Q: What does ML-r2SCAN+rVV10 give for single-layer SnS2 on a VSe2 electrode?
A: The unrelaxed work of separation is 0.24 J/m².

Task: estimate the ML-r2SCAN+rVV10 result for C12H28N12O2 (P-1).
Answer: estimated band gap 3.99 eV

Task: estimate the ML-r2SCAN with HSE06 band edges result for an Ir interstitial in H6IrLiMn (F-43m) (in the growth that favours it most) (remark: further charges may be stable).
Answer: formation energy with Fermi level in mid gap 4.02 eV

Task: estimate the ML-r2SCAN result for Zr7I6Br8 (R3).
Answer: shear modulus 13.5 GPa